Ba4CaMgSi8B4O28(10-1) [#8] by ML-r2SCAN => surface energy σ 1.06 J/m²
ZrCuSGe [P4/nmm], (001) surface by ML-r2SCAN => surface energy σ 0.69 J/m²
Mg2ZnSeI4(010) [#63] by ML-r2SCAN => surface energy σ 0.06 J/m²
Gd3InN(210) [#221] by ML-r2SCAN => surface energy σ 1.31 J/m²